Formula & Symmetry & System & Functional & Work function [eV] \\
\hline
TaMo2B & Cmcm & (112) facet & ML-DFT-r2SCAN & 4.29 \\